Machine-learning estimates, not calculations

Compound, Theory, Remark, Result
Fm-3m DyH2(111) on R-3m Sr2NBr(10-14), ML-predicted r2SCAN+rVV10, this method failed a lab check: work of separation, work of interfacial separation 0.6 J/m²
Fm-3m HfC(100) on C2/m CoGe(001), ML-predicted r2SCAN+rVV10, -, work of interfacial separation 2.74 J/m²
R-3m Y2C(10-14) on Fm-3m KI(110), ML-predicted r2SCAN+rVV10, this method failed a lab check: work of separation, work of interfacial separation 0.35 J/m²
Pnnm FeP2(101) on Immm K2PtS2(011), ML-predicted r2SCAN+rVV10, -, work of interfacial separation 0.52 J/m²
TmMg(100)/Zr2Ni(211), ML-predicted r2SCAN+rVV10, -, work of interfacial separation 3.01 J/m²
NbAs(101)/MoSi2(001), ML-predicted r2SCAN+rVV10, -, work of interfacial separation 2.8 J/m²
Ti3O(10-10)/Ti2InN(0001), ML-predicted r2SCAN+rVV10, -, work of interfacial separation 3.64 J/m²
PtS(110)/SrCO3(001), ML-predicted r2SCAN+rVV10, -, work of interfacial separation 1.09 J/m²
Ta2GaC(0001)/ZnGa2O4(111), ML-predicted r2SCAN+rVV10, this method failed a lab check: work of separation, work of interfacial separation 3.69 J/m²
Th(111)/ScB12(111), ML-predicted r2SCAN+rVV10, -, work of interfacial separation 4.59 J/m²
Ta5Si3(110)/Ar(110), ML-predicted r2SCAN+rVV10, this method failed a lab check: work of separation, work of interfacial separation 0.2 J/m²
Pm-3m TiRu(100) on P21/m Nb2Se3(10-1), ML-predicted r2SCAN+rVV10, -, work of interfacial separation 2.49 J/m²
Ni3S2(01-12)/In(110), ML-predicted r2SCAN+rVV10, -, work of interfacial separation 2.11 J/m²
P63/mmc Ti2InN(0001) on P63mc ZnO(11-20), ML-predicted r2SCAN+rVV10, this method failed a lab check: work of separation, work of interfacial separation 3.69 J/m²
hexagonal CdSe(11-20)/SrCl2(110), ML-predicted r2SCAN+rVV10, -, work of interfacial separation 0.29 J/m²
Rh(111)/V2C(111) interface, ML-predicted r2SCAN+rVV10, "this method has passed no lab check, and failed one on pairs that react", work of separation (WoS) 4.67 J/m²